# A fitted model's guesses for known or invented materials (not first-principles results)

an Ag3Cr electrode on a-HfO2, with 2 interfacial O atoms per nm² was studied in ML-r2SCAN (remark: a learned potential made the glass), where its work of separation with slabs frozen at the interface geometry equals 2.04 J/m². Ta3Mo on amorphous Al2O3 was studied in ML-r2SCAN (remark: a learned potential made the glass), where its work of separation with slabs frozen at the interface geometry equals 2.92 J/m². Within ML-r2SCAN, crystalline Hf3VN4 on amorphous HfO2 (remark: a learned potential made the glass) is found to have a work of separation with slabs frozen at the interface geometry of 2.47 J/m². a crystalline MoZrN2 electrode on a-HfSiO4 was studied in ML-r2SCAN (remark: a learned potential made the glass), where its work of separation with slabs frozen at the interface geometry equals 1.61 J/m². Within ML-r2SCAN, a crystalline CrNi electrode on a-SiO2 (remark: a learned potential made the glass) is found to have a work of separation with slabs frozen at the interface geometry of 1.50 J/m². an AlMo electrode on a-ZrO2, with 4.5 interfacial O atoms per nm² was studied in ML-r2SCAN (remark: a learned potential made the glass), where its work of separation with slabs frozen at the interface geometry equals 3.20 J/m². Within ML-r2SCAN, a Zr3Ru electrode on a-SiO2 (remark: a learned potential made the glass) is found to have a work of separation with slabs frozen at the interface geometry of 2.78 J/m². Within ML-r2SCAN, a largely disordered VZr electrode on a-HfO2 (remark: a learned potential made the glass) is found to have a work of separation with slabs frozen at the interface geometry of 4.04 J/m². Within ML-r2SCAN, a crystalline Fe3TcN4 electrode on a-Al2O3, with 2 interfacial O atoms per nm² (remark: a learned potential made the glass) is found to have a work of separation with slabs frozen at the interface geometry of 2.15 J/m². Within ML-r2SCAN, a crystalline Ru3Al electrode on a-Al2O3, with 7 interfacial O atoms per nm² (remark: a learned potential made the glass) is found to have a work of separation with slabs frozen at the interface geometry of 2.02 J/m². Within ML-r2SCAN, a NiRh electrode on a-SiO2 (remark: a learned potential made the glass) is found to have a work of separation with slabs frozen at the interface geometry of 0.75 J/m². Within ML-r2SCAN, a crystalline Hf3TaN4 electrode on a-ZrO2 (remark: a learned potential made the glass) is found to have a work of separation with slabs frozen at the interface geometry of 1.61 J/m². a Zn3Ti electrode on a-SiO2 was studied in ML-r2SCAN (remark: a learned potential made the glass), where its work of separation with slabs frozen at the interface geometry equals 0.45 J/m². Within ML-r2SCAN, CrPb on amorphous SiO2 (remark: a learned potential made the glass) is found to have a work of separation with slabs frozen at the interface geometry of 0.04 J/m². a largely disordered Cr3Ca electrode on a-HfO2, with 7 interfacial O atoms per nm² was studied in ML-r2SCAN (remark: a learned potential made the glass), where its work of separation with slabs frozen at the interface geometry equals 3.20 J/m². Ca3Ba on amorphous ZrO2 was studied in ML-r2SCAN (remark: a learned potential made the glass), where its work of separation with slabs frozen at the interface geometry equals 3.23 J/m². Within ML-r2SCAN, a Ti3Al electrode on a-Al2O3 (remark: a learned potential made the glass) is found to have a work of separation with slabs frozen at the interface geometry of 2.94 J/m². Within ML-r2SCAN, a RhTi electrode on a-HfO2, with 4.5 interfacial O atoms per nm² (remark: a learned potential made the glass) is found to have a work of separation with slabs frozen at the interface geometry of 3.78 J/m². Within ML-r2SCAN, a Cr3Zr electrode on a-HfO2 (remark: a learned potential made the glass) is found to have a work of separation with slabs frozen at the interface geometry of 3.32 J/m². Within ML-r2SCAN, a crystalline NiRh electrode on a-Al2O3, with 2 interfacial O atoms per nm² (remark: a learned potential made the glass) is found to have a work of separation with slabs frozen at the interface geometry of 1.52 J/m². a Mo3V electrode on a-Al2O3 was studied in ML-r2SCAN (remark: a learned potential made the glass), where its work of separation with slabs frozen at the interface geometry equals 2.39 J/m². AgY on amorphous HfO2 was studied in ML-r2SCAN (remark: a learned potential made the glass), where its work of separation with slabs frozen at the interface geometry equals 3.17 J/m². crystalline Ti3Au on amorphous ZrO2 with 4.5 O/nm² between them was studied in ML-r2SCAN (remark: a learned potential made the glass), where its work of separation with slabs frozen at the interface geometry equals 4.16 J/m². Within ML-r2SCAN, a crystalline AuNb electrode on a-Al2O3 (remark: a learned potential made the glass) is found to have a work of separation with slabs frozen at the interface geometry of 2.23 J/m².